Approximate values from a learned model (not calculations):

We ran ML-r²SCAN+SOC on Br6 Mg1 Rb1 Sc1 (P$\bar{3}$1c) and found that its valence-band spin-splitting coefficient α is 0.0000 eV Å.